Surrogate-model predictions

According to ML-predicted r²SCAN+rVV10, P-3m1 Mg3Sb2(01-11) on P-3m1 BaMg2Bi2(0001) has an interfacial work of separation of 0.59 J/m^2.

According to ML-predicted r²SCAN+rVV10, the indium (001)/lanthanum oxyselenide (01-11) interface (remark: this method failed a lab check: work of separation) has an interfacial work of separation of 0.56 J/m^2.

At the ML-predicted r²SCAN+rVV10 level, the molybdenum diboride (01-12)/tungsten carbide (10-11) interface shows an interfacial work of separation of 3.81 J/m^2.

At the ML-predicted r²SCAN+rVV10 level, the potassium aurate (010)/barium stannate (100) interface shows an interfacial work of separation of 0.65 J/m^2.